Machine-learning estimates, not calculations

crystal  symmetry  system  method  remark  result
alpha-quartz silicon dioxide  P3₂21  defect pair of a N atom occupying an O lattice site and an O self-interstitial  ML-HSE06  shallow levels aren't counted  transition level above valence band (+2/+1) 0.43 eV
wurtzite GaN  P63mc  Hf on Ga's site next to Na on Ga's site  ML-HSE06  shallow levels aren't counted  transition level above valence band (0/-1) 0.71 eV
InP (indium(III) phosphide)  -  defect pair of a K atom occupying an In lattice site and a S atom occupying a P lattice site  surrogate HSE06  shallow levels aren't counted  transition level above valence band (0/-1) 0.27 eV
MgO (magnesia)  -  defect pair of a N atom occupying an O lattice site and the Li interstitial  ML-predicted HSE06  shallow levels aren't counted  transition level above valence band (+1/0) 1.84 eV
o-hafnia  Pca2₁  defect pair of the Fe interstitial and an O self-interstitial  surrogate HSE06  shallow levels aren't counted  transition level above valence band (+3/+2) 1.51 eV
ZnO (zinc(II) oxide)  -  defect pair of the Li interstitial and a Zn self-interstitial  ML-HSE06  shallow levels aren't counted  transition level above valence band (+3/+1) 2.28 eV
hexagonal lanthana  P-3m1  defect pair of a N atom occupying an O lattice site and a Nb atom occupying a La lattice site  ML-estimated HSE06  shallow levels aren't counted  transition level above valence band (+7/+6) 0.99 eV
alpha-Al2O3  R-3c  Ca on Al's site next to In on Al's site  ML-estimated HSE06  shallow levels aren't counted  transition level above valence band (+1/0) 0.64 eV